Output of a DFT surrogate (not calculations).

[ML-r2SCAN+rVV10 with HSE06 band edges] tetragonal CuAu(110)/rhombohedral molybdenum disulfide (0001) Schottky contact (remark: this method failed a lab check): electron barrier = 0.48 eV